Predictions of a model fitted to DFT.

We ran ML-HSE06 with spin–orbit coupling on the ZnCdSe (Zn fraction 0.375)/In0.75Al0.25As0.4375P0.5625 heterojunction, (001) orientation, at the in-plane lattice constant of InP (remark: this method failed a lab check) and found that its hole barrier from the first layer into the second is -0.46 eV.